Properties predicted by machine learning for real and hypothetical materials (not first-principles results).

orthorhombic Bi6WO12 (space group Cmcm) was studied in ML-r2SCAN, where its hole mass equals 1.84 m_e.
Ti(0001) on BeO(10−10) (wurtzite structure) was studied in ML-r2SCAN+rVV10 with HSE06 band edges, where its electron barrier equals 4.59 eV.
an AlAs/InxAl1−xP (x = 0.1875) heterostructure, coherently strained to (001)-oriented GaAs was studied in ML-HSE06 with spin–orbit coupling (remark: this method failed a lab check), where its electron barrier from the first layer into the second equals -0.26 eV.
Within ML-r2SCAN+U+rVV10, orthorhombic NH4NiAsO4·6H2O (space group Pmn21) is found to have an energy of formation of -1.08 eV per atom.
melt-quenched amorphous 58.5WO3·15.2La2O3·19.5ZrO2·6.7Sc2O3 was studied in ML-r2SCAN with HSE06's shift (remark: a learned potential made the glass; this method failed a lab check), where its predicted Tauc gap equals 4.37 eV.
Within ML-r2SCAN+rVV10 with HSE06 band edges, SrTiO3(100) (Pm-3m) on ThOSe(001) (P4/nmm) is found to have a valence offset (film less substrate) of -0.09 eV.
Within ML-r2SCAN+rVV10, a (110)-oriented surface of orthorhombic Li7Bi8MoS7O11 (space group Pca21) is found to have an ionization potential of 4.29 eV.
a Ba3Mo/SiO2 stack was studied in ML-r2SCAN (remark: a learned potential made the glass; this method failed a lab check), where its effective work function equals 2.82 eV.
Within ML-r2SCAN, cubic TiY3 (space group Pm-3m) is found to have a plasma frequency of 2.34 eV.
BL HfNBr was studied in ML-r2SCAN+rVV10 (remark: this method failed a lab check), where its work of separation equals 0.254 J/m².
cubic NaKO (space group P213) was studied in ML-HSE06, where its predicted band gap equals 3.42 eV.
AuSn4(110) (Ccce) deposited on SrZn2P2(0001) (P-3m1) was studied in ML-r2SCAN+rVV10 (remark: this method failed a lab check), where its work of separation equals 0.77 J/m².
tetragonal GaMnSbO6 (space group P42nm) was studied in ML-r2SCAN+U and HSE06, where its static permittivity equals 14.0.
P42/mnm MgF2(110) on C2/m MgMoO4(110) was studied in ML-r2SCAN+rVV10 (remark: this method failed a lab check), where its work of separation equals 0.60 J/m².
monoclinic AgCrO2F2 (space group P21/m) was studied in ML-HSE06, where its electronic permittivity equals 5.43.
melt-quenched amorphous Ga9Ge11As8Te44Se28 was studied in ML-r2SCAN+D3 (remark: a learned potential made the glass), where its predicted gap without tail states equals 1.14 eV.